Surrogate-model predictions (not first-principles results)

[ML-r2SCAN+rVV10] amorphous tantalum-germanium-antimony (38 at.% Ta, 7 at.% Ge and 55 at.% Sb) (remark: a learned potential made the glass): Young's modulus = 68 GPa
[ML-r2SCAN+rVV10] In3EuNd2O9 in #185, (11-20) face (remark: 4f levels left out): ionization potential = 5.38 eV
[ML-r²SCAN] In4TlRb3Ge3Cl20 in #2: electronic permittivity by r2SCAN = 3.20
[ML-r²SCAN] Nb6Gd2IrN in Fm-3m: energy of formation = -0.47 eV per atom
[an ML model of a dielectric-dependent hybrid with spin–orbit coupling] junction between β-Al1.25In0.25Ga0.5O3 and β-(AlxGa1−x)2O3 (x = 0.25) on β-Al0.5In0.25Ga1.25O3(010) (remark: this method failed a lab check): hole barrier from the first layer into the second = -0.23 eV
[ML-HSE06 with spin–orbit coupling] junction between In0.1875Al0.125Ga0.6875As0.75P0.25 and CdxMg1−xSe (x = 0.25) on InP(110) (remark: this method failed a lab check): hole barrier from the first layer into the second = 1.49 eV
[ML-r2SCAN with HSE06 band edges] Mg2TiO4 in Pnma, Co on Ti's site (remark: further charges may be stable): transition level above valence band (0/-1) = 2.84 eV
[ML-HSE06 with spin-orbit coupling where it matters, over all directions] Zn2HfGeO6 in Pnma, carriers: electrons: mean electron mass = 0.34 electron masses
[ML-G0W0 with spin-orbit coupling] Ga2MgTe2Se2 in #166: estimated band gap = 2.07 eV
[ML-HSE] Ge2Si in #74: estimated band gap = 0.98 eV
[ML-r2SCAN+rVV10 with HSE06 band edges] Fe(100) (Im-3m)/C(100) (Fd-3m) Schottky contact, fit 3 (remark: this method failed a lab check): electron barrier = 4.26 eV
[ML-r2SCAN+rVV10] Zn(0001)/ZrC(001) (rock salt structure) stack (remark: this method failed a lab check): work of separation = 1.71 J/m²